To the reader: each result here is what a machine-learned model estimates the named functional would give, not a calculation or measurement. Some random noise has been added.

The ML-HSE06 number for the sequential binding energy (energy with which the preformed neutral cluster holds one further neutral interstitial) of the defect in diamond-cubic Ge (Fd-3m) made by adding the lithium interstitial to the vacancy-centred Ga4V cluster is about 1.0 eV.
We report the ML-HSE06 total neutral-cluster binding energy for a dopant-vacancy complex of composition Sn3V in silicon-I as 2.4 eV.
Going by ML-HSE06, the capture energy (drop in energy on adding one neutral interstitial to the neutral cluster) for the complex formed when an interstitial zirconium atom joins the vacancy-centred In3V cluster in diamond-cubic Ge (Fd-3m) should be 1.56 eV.
For a monovacancy with one Sb and three Sn substituted in its first shell in diamond cubic Si (Fd-3m) (remark: all defects neutral), the ML-HSE06 total vacancy-dopant binding energy is 4.2 eV.
Going by ML-HSE06, the binding energy E_b (neutral defects, > 0 is attractive) for an aluminum–niobium defect pair (Al_Si–Nb_Ge) in zinc-blende Si0.5Ge0.5 (ordered alloy structure) should be 1.1 eV.
Our ML-HSE06 estimate of the cluster binding energy (isolated neutral vacancy and dopants minus the neutral cluster) for a vacancy whose nearest neighbours include two B and two C in Ge is about 0.3 eV.
Going by ML-HSE06, the complex binding energy for neutral defects (positive = bound) for the Pd$_{i}$–Mn$_{Si}$ complex in zinc-blende Si$_{0.5}$Ge$_{0.5}$ (F-43m, atomically ordered alloy) should be 1.61 eV.
At the ML-HSE06 level, the binding energy (positive if they attract) (between neutral defects) for the Br_{Si}-Au_{Si} associate in zinc-blende Si0.5Ge0.5 (long-range-ordered alloy) is 1.37 eV.
The entry for a complex of one vacancy and two Si and one B on adjoining lattice sites in diamond-cubic Ge (Fd-3m) records the ML-HSE06 full dissociation energy (cost of separating the cluster into a vacancy and individual dopants, all neutral) as -0.4 eV.
With the ML-HSE06 functional, the attachment energy (one extra neutral interstitial joining a neutral cluster, positive if bound) for chlorine at an interstitial site held at a single B4V defect in diamond cubic elemental silicon works out to 5.2 eV.
The ML-HSE06 functional places the total binding energy (energy released on assembling the neutral cluster from isolated neutral defects) for the dopant-decorated vacancy P2ZnV in diamond-cubic Ge at 3.4 eV.
Entry for a pair made of gold replacing silicon and hafnium replacing germanium in zinc blende SiGe (an ordered alloy): ML-HSE06 binding energy (positive if they attract) (between neutral defects) = 1.3 eV.
